Machine-learning estimates, not calculations

## body-centered tetragonal Pa(110) deposited on rhombohedral Ba3As2O8(01-12)
surrogate r2SCAN+rVV10 results
remark: this method failed a lab check: work of separation
work of separation: 1.4 J/m²

## IrO2(110) covered by CoAl(110)
surrogate r2SCAN+rVV10 results
remark: this method has passed no lab check, and failed one on pairs that react
work of separation: 3.2 J/m²

## face-centered cubic Au(111) deposited on orthorhombic K2Se3(110)
surrogate r2SCAN+rVV10 results
remark: this method failed a lab check: work of separation
work of separation: 0.7 J/m²

## B1 ThSe(100) deposited on kesterite-type Cu2ZnGeTe4(100)
surrogate r2SCAN+rVV10 results
remark: this method failed a lab check: work of separation
work of separation: 1 J/m²

## Ia-3 Tm2O3(110) on Fd-3m C(100)
surrogate r2SCAN+rVV10 results
work of separation: 2.1 J/m²

## orthorhombic Nb2C(100) deposited on CsCl-type VTc(110)
surrogate r2SCAN+rVV10 results
work of separation: 3.8 J/m²

## cubic YMg(100) deposited on cubic BaSnO3(100)
surrogate r2SCAN+rVV10 results
remark: this method failed a lab check: work of separation
work of separation: 4.1 J/m²

## cubic LuPd(111) deposited on hexagonal Zr5Al3C(0001)
surrogate r2SCAN+rVV10 results
work of separation: 3.8 J/m²

## LiTaO3(11−20) covered by Pb(001)
surrogate r2SCAN+rVV10 results
remark: this method failed a lab check: a work of adhesion's change between two substrates
work of separation: 0.4 J/m²

## rhombohedral NaLuS2(10-14) deposited on half-Heusler YPtSb(110)
surrogate r2SCAN+rVV10 results
work of separation: 0.8 J/m²

## rutile-type RuO2(101) deposited on rhombohedral Ca2PI(0001)
surrogate r2SCAN+rVV10 results
remark: this method failed a lab check: work of separation
work of separation: 0.4 J/m²

## hexagonal Tb(10-10) deposited on B1 MgO(100)
surrogate r2SCAN+rVV10 results
remark: this method failed a lab check: work of separation
work of separation: 0.9 J/m²